ML-r²SCAN+rVV10 shifted to the HSE06 gap predicts that Cs2PbGe in C2, No. 5 has a birefringence Δn at 589 nm of 0.94. ML-r²SCAN shifted to the HSE06 gap predicts that Cd3Ge3As2P4 in Cc, No. 9 has a birefringence Δn at 589 nm of 0.097. an ML model of an independent-particle absorption spectrum (r²SCAN, shifted to HSE06's gap) predicts that ScSb3PbO7 in P3_121, No. 152 has a birefringence Δn at 589 nm of 0.042. ML-r²SCAN+rVV10 shifted to the HSE06 gap predicts that Sc2Po2ICl in Cmcm, No. 63 has a birefringence Δn at 589 nm of 1.06. ML-r²SCAN+rVV10 shifted to the HSE06 gap gives RbNbCl6 in R-3m a birefringence Δn at 589 nm of 0.0223. ML-r²SCAN+rVV10 shifted to the HSE06 gap predicts that ZnInAlTe2S2 in C2, No. 5 has a birefringence Δn at 589 nm of 0.173. ML-r²SCAN+rVV10 shifted to the HSE06 gap gives NbSe4Br in P-1, No. 2 a birefringence Δn at 589 nm of 1.03. ML-r²SCAN shifted to the HSE06 gap predicts that NaLaBe2H8 in Cc, No. 9 has a birefringence Δn at 589 nm of 0.036.